Surrogate-model predictions

Within ML-estimated r2SCAN+rVV10, Fm-3m CaF2(111) on F-43m GaN(111)A is found to have a W_sep of 1.4 J/m².
Within ML-estimated r2SCAN+rVV10, the CaCrO4(100)/KAuO2(001) interface is found to have a W_sep of 0.4 J/m².
the CoAl(110)/Cu3TaSe4(110) interface was studied in ML-estimated r2SCAN+rVV10 (remark: this method failed a lab check: work of separation), where its W_sep equals 1.2 J/m².
the NaYS2(10-14)/BiInO3(110) interface was studied in ML-estimated r2SCAN+rVV10, where its W_sep equals 0.8 J/m².
Within ML-estimated r2SCAN+rVV10, Re(0001) in contact with O-terminated PdCoO2(0001) (remark: this method has passed no lab check, and failed one on pairs that react) is found to have a W_sep of 3.9 J/m².
I4/mmm Y2BiO2(001) on Pm-3m LiTl(100) was studied in ML-estimated r2SCAN+rVV10, where its W_sep equals 1.8 J/m².
Fm-3m HoS(100) on R-3m Sr2NI(11-20) was studied in ML-estimated r2SCAN+rVV10 (remark: this method failed a lab check: work of separation), where its W_sep equals 0.9 J/m².
the tetragonal BaTiO3(100)/PbClF(001) interface was studied in ML-estimated r2SCAN+rVV10, where its W_sep equals 0.8 J/m².